Output of a DFT surrogate for materials that may not exist.

crystal & space group & method & result \\
\hline
C4H14F5P2Sc & #72 & ML-r2SCAN & r2SCAN gap without the coupling 6.08 eV \\
Ca3Pu5Se8 & #166 & ML-r2SCAN & mean interband ε2 from 800 to 2500 nm 11.8 \\